Approximate values: calculated results with some random noise added.

Estimated ΔE$_c$ (second layer relative to the first layer) for In0.9375Ga0.0625As0.125P0.875/InP on InP(001) (approximate HSE06+SOC): 0.06 eV.
Method: approximate dielectric-dependent hybrid+SOC; property: ΔE$_c$ (second layer relative to the first layer); structure: β-Al1.5In0.25Ga0.25O3/β-Al0.75Ga1.25O3 on β-Al0.75Ga1.25O3(−201); value: -0.30 eV.
This section concerns a GaAs$_{1-x}$Sb$_x$ (x = 0.25)/In$_x$Al$_{1-x}$As (x = 0.5) heterostructure, pseudomorphic on GaAs$_{0.625}$Sb$_{0.375}$(110), whose ΔE$_c$ (second layer relative to the first layer) in approximate HSE06+SOC is 0.2 eV.
The ΔE$_c$ (second layer relative to the first layer) obtained with approximate HSE06+SOC for an In$_{0.5625}$Al$_{0.4375}$As$_{0.4375}$P$_{0.5625}$/InP heterostructure, pseudomorphic on InP(110) is -0.3 eV.
For the ΔE$_c$ (second layer relative to the first layer) for a BaZrO$_3$/PbZrO$_3$ heterostructure, pseudomorphic on PbZrO$_3$(001) (remark: this method failed a lab check: barrier for electrons), the approximate dielectric-dependent hybrid+SOC value is about -0.69 eV.
Our approximate dielectric-dependent hybrid+SOC estimate of the ΔE$_c$ (second layer relative to the first layer) for a SrZrO$_3$/BaHf$_x$Sn$_{1-x}$O$_3$ (x = 0.75) heterostructure, pseudomorphic on BaHf$_{0.75}$Sn$_{0.25}$O$_3$(001) (remark: this method failed a lab check: barrier for electrons) is 0.2 eV.
Approximate HSE06+SOC predicts the ΔE$_c$ (second layer relative to the first layer) for Cd0.125Mg0.875Se0.875Te0.125/GaSb on GaSb(110) (remark: this method failed a lab check: barrier for electrons) to be about 0.07 eV.
The approximate HSE06+SOC number for the ΔE$_c$ (second layer relative to the first layer) of an AlP/GaAs$_{1-x}$P$_x$ (x = 0.5) heterostructure, pseudomorphic on Al$_{0.125}$Ga$_{0.875}$P(001) is about 0.9 eV.
Method: approximate HSE06+SOC; property: ΔE$_c$ (second layer relative to the first layer); structure: an AlAs$_{1-x}$Sb$_x$ (x = 0.75)/InAs$_{1-x}$Sb$_x$ (x = 0.1875) heterostructure, pseudomorphic on InAs(001); value: -1.36 eV.
Modelling SrSnO3/CaZrO3 on CaZrO3(001) (remark: this method failed a lab check: barrier for electrons) with approximate dielectric-dependent hybrid+SOC, one finds that the ΔE$_c$ (second layer relative to the first layer) is about 1.6 eV.
At the approximate HSE06+SOC level, the ΔE$_c$ (second layer relative to the first layer) for an In$_x$Al$_{1-x}$As (x = 0.75)/AlSb heterostructure, pseudomorphic on GaSb(001) is about 1.21 eV.
For an In$_x$Al$_{1-x}$P (x = 0.875)/In$_{0.8125}$Ga$_{0.1875}$As$_{0.875}$P$_{0.125}$ heterostructure, pseudomorphic on InP(001), we find the approximate HSE06+SOC ΔE$_c$ (second layer relative to the first layer) to be -0.56 eV.
Next is SrZrO3/Ba0.5Sr0.5Zr0.5Sn0.5O3 on SrZrO3(001) (remark: this method failed a lab check: barrier for electrons), where approximate dielectric-dependent hybrid+SOC puts the ΔE$_c$ (second layer relative to the first layer) at about 0.56 eV.
The ΔE$_c$ (second layer relative to the first layer) that approximate HSE06+SOC assigns to an AlP/AlAs$_{1-x}$P$_x$ (x = 0.0625) heterostructure, pseudomorphic on AlAs$_{0.9375}$P$_{0.0625}$(001) is about 0.3 eV.
For the ΔE$_c$ (second layer relative to the first layer) of a Hg$_x$Mg$_{1-x}$Te (x = 0.375)/InSb heterostructure, pseudomorphic on InSb(110) (remark: this method failed a lab check: barrier for electrons), approximate HSE06+SOC yields -0.40 eV.
The approximate HSE06+SOC result for the ΔE$_c$ (second layer relative to the first layer) of a Ge/Al$_x$Ga$_{1-x}$As (x = 0.5625) heterostructure, pseudomorphic on Ge(110) (remark: this method failed a lab check: barrier for electrons) is 0.49 eV.
Within approximate HSE06+SOC, the ΔE$_c$ (second layer relative to the first layer) for an Al$_x$Ga$_{1-x}$Sb (x = 0.4375)/InP$_{1-x}$Sb$_x$ (x = 0.375) heterostructure, pseudomorphic on Al$_{0.4375}$Ga$_{0.5625}$Sb(001) comes to -0.9 eV.
Approximate HSE06+SOC ΔE$_c$ (second layer relative to the first layer) for an Al$_x$Ga$_{1-x}$N (x = 0.125)/Al$_x$Ga$_{1-x}$N (x = 0.875) heterostructure, pseudomorphic on AlN(0001): 0.96 eV.
